# ML estimates for materials that may not exist (not simulated directly)

Calculations on tetragonal CdZnTe2 (100) [zincblende (110)] on a rhombohedral RbLaO2 (0001) substrate, coincidence cell 4 with ML-r2SCAN+rVV10 with HSE06 band edges yield a ΔEv (CdZnTe2 relative to RbLaO2) of -1.00 eV. Calculations on trigonal aluminum phosphate (0001) on a tetragonal Zr3GeO8 (001) substrate with ML-r2SCAN+rVV10 with HSE06 band edges yield a ΔEv (AlPO4 relative to Zr3GeO8) of -0.40 eV.